Estimates from a network trained on simulations for materials that may not exist.

MgSr3Sb2O9 in P6_3/mmc, hexagonal
functional: ML-r²SCAN
electronic dielectric permittivity ε_el (r2SCAN meta-GGA): 3.49

Ca9MgHg2Se12 in Cmcm
functional: ML-r²SCAN and r²SCAN+rVV10
high-frequency dielectric constant: 6.10

MnVAg2O4 in P1, triclinic
functional: ML-r²SCAN
electronic dielectric permittivity ε_el (r2SCAN meta-GGA): 7.67

LiHfF5 in Cmcm
functional: ML-HSE
high-frequency dielectric constant: 2.19